At the ML-hybrid DFT (HSE06) level, Bi2Sc4O9 (100) (Pbam) (from the bulk band edges) shows an ionization potential (IP) of 5.38 eV. At the ML-hybrid DFT (HSE06) level, the (010) surface of GaAl2N3 (Cm) (from the bulk band edges) shows an ionization potential (IP) of 6.58 eV. According to ML-DFT (r2SCAN), a (001)-oriented surface of BaIrO2(O2) (P-1) (from the bulk band edges) has an ionization potential (IP) of 4.63 eV. According to ML-hybrid DFT (HSE06), Sr3Zr2O7 (110) (Cmcm) (from the bulk band edges) has an ionization potential (IP) of 6.37 eV.